Surrogate-model predictions

{"compound": "W (111) [Im-3m]/PtIn2 (111) [Fm-3m] interface", "method": "ML-estimated r2SCAN+rVV10", "interfacial work of separation [J/m^2]": 3.94}
{"compound": "Pm-3m ZrRh3(100) on Fm-3m LaSe(100)", "method": "ML-estimated r2SCAN+rVV10", "interfacial work of separation [J/m^2]": 2.74}
{"compound": "Ta2B (001) [I4/mcm]/Ba2SnO4 (001) [I4/mmm] interface", "method": "ML-estimated r2SCAN+rVV10", "remark": "this method failed a lab check: work of separation", "interfacial work of separation [J/m^2]": 0.99}
{"compound": "InP (110) [F-43m]/PbClF (001) [P4/nmm] interface", "method": "ML-estimated r2SCAN+rVV10", "interfacial work of separation [J/m^2]": 0.4}